Neural-network predictions for materials that may not exist (not calculations):

Q: What does ML-r²SCAN shifted to the HSE06 gap with spin–orbit coupling give for Bi3Mg3La in P63/m, hexagonal?
A: The birefringence in the long-wavelength limit is 0.31.

Q: What does ML-r²SCAN+rVV10 shifted to the HSE06 gap give for C7H10BrNO4S in P-1, triclinic?
A: The birefringence in the long-wavelength limit is 0.232.

Task: estimate the ML-r²SCAN+rVV10 shifted to the HSE06 gap result for C2H6CdO6 in P-1.
Answer: birefringence in the long-wavelength limit 0.098

Q: What does ML-r²SCAN+U shifted to the HSE06 gap give for Li2LaDyAs8O24 in P1?
A: The birefringence in the long-wavelength limit is 0.0223.

Task: estimate the ML-r²SCAN shifted to the HSE06 gap result for BiTaO4 in C2/c.
Answer: birefringence in the long-wavelength limit 0.125

Task: estimate the ML-r²SCAN+rVV10 shifted to the HSE06 gap result for C10H14LiN5O3 in P-1, triclinic.
Answer: birefringence in the long-wavelength limit 0.30

Q: What does ML-r²SCAN shifted to the HSE06 gap give for RhSbO4 in I41md, tetragonal?
A: The birefringence in the long-wavelength limit is 0.152.

Task: estimate the ML-r²SCAN shifted to the HSE06 gap result for Cd9Ti4Ca16Ba3O36 in C2, monoclinic.
Answer: birefringence in the long-wavelength limit 0.0180

Task: estimate the ML-r²SCAN+rVV10 shifted to the HSE06 gap result for Be3GeP2Te2 in P-4m2, tetragonal.
Answer: birefringence in the long-wavelength limit 0.063

Q: What does ML-r²SCAN shifted to the HSE06 gap give for Na6ScSbP4O20 in P-1?
A: The birefringence in the long-wavelength limit is 0.0258.

Q: What does ML-r²SCAN+rVV10 shifted to the HSE06 gap give for RbPuBr6 in C2/m?
A: The birefringence in the long-wavelength limit is 0.123.

Q: What does ML-r²SCAN+rVV10 shifted to the HSE06 gap give for IrHgRbF6 in P312, trigonal?
A: The birefringence in the long-wavelength limit is 0.39.

Q: What does ML-r²SCAN+rVV10 shifted to the HSE06 gap give for arsenic oxytrifluoride (AsOF3) in P-1, triclinic?
A: The birefringence in the long-wavelength limit is 0.045.

Q: What does ML-r²SCAN+rVV10 shifted to the HSE06 gap give for VOBr3 in Pnma?
A: The birefringence in the long-wavelength limit is 0.159.

Q: What does ML-r²SCAN+rVV10 shifted to the HSE06 gap give for Al3Rb2K2SbSe8 in P212121, orthorhombic?
A: The birefringence in the long-wavelength limit is 0.099.

Task: estimate the ML-r²SCAN shifted to the HSE06 gap result for EuP2HO7 in P21/c.
Answer: birefringence in the long-wavelength limit 0.063

Q: What does ML-r²SCAN+rVV10 shifted to the HSE06 gap give for NpCsI2Br8 in P-1, triclinic?
A: The birefringence in the long-wavelength limit is 0.42.

Q: What does ML-r²SCAN shifted to the HSE06 gap give for CrAuSe4 in P2/m, monoclinic?
A: The birefringence in the long-wavelength limit is 0.54.

Q: What does ML-r²SCAN+rVV10 shifted to the HSE06 gap give for Rb2ScPuS4 in P2/m?
A: The birefringence in the long-wavelength limit is 0.222.

Task: estimate the ML-r²SCAN+rVV10 shifted to the HSE06 gap result for B12H9Cl2NO2S in P-1, triclinic.
Answer: birefringence in the long-wavelength limit 0.139

Q: What does ML-r²SCAN+rVV10 shifted to the HSE06 gap give for Na3Rb2Cs4F9 in P1, triclinic?
A: The birefringence in the long-wavelength limit is 0.0033.

Task: estimate the ML-r²SCAN+rVV10 shifted to the HSE06 gap result for C20H25PO4 in P1, triclinic.
Answer: birefringence in the long-wavelength limit 0.143

Task: estimate the ML-r²SCAN+rVV10 shifted to the HSE06 gap result for Tl4SiSn2Pb3S12 in Imm2.
Answer: birefringence in the long-wavelength limit 0.054

Task: estimate the ML-r²SCAN shifted to the HSE06 gap result for BiRh2Nb2Sb in Pm, monoclinic.
Answer: birefringence in the long-wavelength limit 0.0068